{"formula": "V2Ti2Pd", "sg": "I4/mmm", "xc": "ML-r2SCAN meta-GGA", "optical dielectric constant (real part, 633 nm)": -6.4}
{"formula": "GaN1−xSbx (x = 0.1875)/Si1−xGex (x = 0.625) heterojunction on GaAs(110)", "xc": "ML-HSE06+SOC", "predicted E_g(Si0.375Ge0.625) [eV]": 0.95}
{"formula": "C4 Cu1 Fe1 N4 S4", "sg": "P2/m", "xc": "ML-r²SCAN+rVV10", "ferromagnetic stabilization energy relative to the lowest competing magnetic order [meV per magnetic atom]": -6}
{"formula": "Ba6 Pd4 Rh1 Si4 Zn6", "sg": "P2", "xc": "ML-r2SCAN meta-GGA", "imaginary part of the interband dielectric function at 1.5 eV": 19.5}
{"formula": "Al5 Ti1 Zn2", "sg": "C2/m", "xc": "ML-r2SCAN meta-GGA", "D(E_F) [per eV per atom]": 0.362}
{"formula": "B4 Nb1 Pd4 Y2", "sg": "Pm", "xc": "ML-r2SCAN meta-GGA", "volume per atom [Å3/atom]": 14.0}
{"formula": "Ba2Sr4Ca3Te3O18", "sg": "P-1", "xc": "ML-r2SCAN meta-GGA", "first-moment Debye temperature [K]": 605}
{"formula": "Cs2 Cu2 Hf1 Te4", "sg": "P42/mcm", "xc": "ML-DD-r²SCANH with spin-orbit coupling", "offset of the lowest direct gap above the band gap computed with DD-r²SCANH [eV]": 0.263}